Properties predicted by machine learning for known or invented materials (not first-principles results).

## orthorhombic perovskite praseodymium gallate
ML-r²SCAN, quasi-harmonic to first order results
mean linear thermal expansion coefficient at 300 K from r2SCAN: 8.4 ppm/°C

## B9 Hf4 In2 Ti7 in P3112
ML-r2SCAN results
average linear thermal expansion coefficient at 300 K: 6.8 ppm/°C